Surrogate-model predictions

wurtzite GaN, B on Ga's site next to Nb on Ga's site | estimated HSE06 | reaction energy gain for B_Ga(0) + Nb_Ga(+1) → B_Ga–Nb_Ga(+1): 0.25 eV
diamond-cubic Ge (Fd-3m), Pt substituting for Ge next to one Ni atom in place of a host Ge atom | surrogate HSE06 | pair binding energy (Ni_Ge(-2) + Pt_Ge(0) → Ni_Ge–Pt_Ge(-2)): 0.61 eV